Machine-learning estimates, not calculations

## hexagonal GaN, nearest-neighbor pair of tin on the gallium site and lithium in place of one gallium atom
ML-predicted HSE06 results
remark: shallow levels aren't counted
energy of the 0/-1 transition above the valence band top: 0.79 eV

## bixbyite In2O3 in Ia-3, As on O's site next to B on In's site
ML-predicted HSE06 results
remark: shallow levels aren't counted
E(+3/+1) − E_VBM: 1.87 eV

## wurtzite ZnO in P63mc, nearest-neighbor pair of Cu on the Zn site and Be on the Zn site
ML-estimated HSE06 results
remark: shallow levels aren't counted
ε(+1/0) above the valence band maximum: 0.2 eV

## quartz (SiO2) in P3221, S substituting for O immediately neighbouring the N interstitial
estimated HSE06 results
remark: shallow levels aren't counted
transition level above valence band (+1/0): 3.4 eV

## h-BN, nearest-neighbor pair of an extra, interstitial Cl atom and an extra, interstitial Cl atom
ML-predicted HSE06 results
remark: shallow levels aren't counted
transition level for +2/+1 relative to the VBM: 1.9 eV

## polar orthorhombic HfO2 in Pca21, Br atom occupying an O site next to a H interstitial
surrogate HSE06 results
remark: shallow levels aren't counted
ε(+4/+2) − E_V: 0.58 eV

## MgO in Fm-3m, nearest-neighbour pair of the S-on-O substitution and interstitial F
ML-HSE06 results
remark: shallow levels aren't counted
location of ε(+3/+2) above the valence band edge: 0.72 eV

## Si-I, complex of Cd in place of one Si atom and interstitial H
estimated HSE06 results
remark: shallow levels aren't counted
0/-1 ionization level above the VBM: 0.44 eV

## zinc-blende CdTe, C_Te-In_Cd complex
ML-predicted HSE06 results
remark: shallow levels aren't counted
position of the +1/-1 level above the VBM: 0.18 eV

## monoclinic ZrO2 in P21/c, nearest-neighbour configuration of Na at an interstitial site and the C_O substitutional defect
estimated HSE06 results
remark: shallow levels aren't counted
ε(+4/-1) above the valence band maximum: 2.73 eV

## diamond, one Sn atom in place of a host C atom paired with a single Ag atom replacing C at nearest-neighbour distance
ML-HSE06 results
remark: shallow levels aren't counted
position of the +1/0 level above the VBM: 1.29 eV

## cubic BAs in F-43m, substitutional aluminum on the boron sublattice paired with a fluorine atom at an interstitial site
ML-HSE06 results
remark: shallow levels aren't counted
ε(+1/-1) − E_V: 0.45 eV